Cd(0001) on TiSi(210) (FeB structure) | ML-r²SCAN+rVV10 (remark: this method failed a lab check) | adhesion work (no more than twice the surface energy of the metal) 0.91 J/m^2
CuPd(110) on Si3N4(10−10) (β-silicon nitride structure) | ML-r²SCAN+rVV10 (remark: this method failed a lab check) | adhesion work (no more than twice the surface energy of the metal) 2.36 J/m^2
Au(001)/rutile-type RuO2(101) stack | ML-r²SCAN+rVV10 (remark: this method failed a lab check) | adhesion work (no more than twice the surface energy of the metal) 1.24 J/m^2
Fe(110) on Li3PO4(110) (lithiophosphate structure) | ML-r²SCAN+rVV10 (remark: this method failed a lab check) | adhesion work (no more than twice the surface energy of the metal) 0.64 J/m^2
Sn(100)/V-terminated A15-type V3Si(111) stack | ML-r²SCAN+rVV10 (remark: this method failed a lab check) | adhesion work (no more than twice the surface energy of the metal) 1.18 J/m^2
Pt(111)/N-terminated ε-Fe2N-type Ta2N(0001) stack | ML-r²SCAN+rVV10 (remark: this method failed a lab check) | adhesion work (no more than twice the surface energy of the metal) 2.33 J/m^2
Ni(111)/MnP-type PtSi(011) stack | ML-r²SCAN+rVV10 (remark: this method failed a lab check) | adhesion work (no more than twice the surface energy of the metal) 3.35 J/m^2
Cd(0001) on Ni2B(101) (CuAl2 structure) | ML-r²SCAN+rVV10 (remark: this method failed a lab check) | adhesion work (no more than twice the surface energy of the metal) 0.93 J/m^2
Cr(110)/Zr-terminated orthorhombic perovskite-type CaZrO3(010) stack | ML-r²SCAN+rVV10 (remark: this method failed a lab check) | adhesion work (no more than twice the surface energy of the metal) 1.94 J/m^2
Ce(111)/V-terminated 211 MAX-type V2AlC(0001) stack | ML-r²SCAN+rVV10 (remark: this method failed a lab check) | adhesion work (no more than twice the surface energy of the metal) 2.89 J/m^2
Pd(001)/Hf-terminated orthorhombic perovskite-type SrHfO3(010) stack | ML-r²SCAN+rVV10 (remark: this method failed a lab check) | adhesion work (no more than twice the surface energy of the metal) 1.56 J/m^2
Cu3Au(111) on LiGaO2(100) (β-NaFeO2 structure) | ML-r²SCAN+rVV10 (remark: this method failed a lab check) | adhesion work (no more than twice the surface energy of the metal) 1.55 J/m^2
Cu(001) on BaO(110) (rock salt structure) | ML-r²SCAN+rVV10 (remark: this method failed a lab check) | adhesion work (no more than twice the surface energy of the metal) 1.16 J/m^2
NiAl(110)/MnP-type IrSi(011) stack | ML-r²SCAN+rVV10 (remark: this method failed a lab check) | adhesion work (no more than twice the surface energy of the metal) 3.03 J/m^2
Sn(100)/TiSi2(010) (C49 type) stack | ML-r²SCAN+rVV10 (remark: this method failed a lab check) | adhesion work (no more than twice the surface energy of the metal) 1.19 J/m^2
Ce(001) on MgO(110) (rock salt structure) | ML-r²SCAN+rVV10 (remark: this method failed a lab check) | adhesion work (no more than twice the surface energy of the metal) 2.10 J/m^2